Estimated by a model fitted to DFT

compound & theory & work of separation [J/m2] \\
\hline
TiAl(110) (P4/mmm)/LaZn5(10-10) (P6/mmm) & estimated r2SCAN+rVV10 & 2.8 \\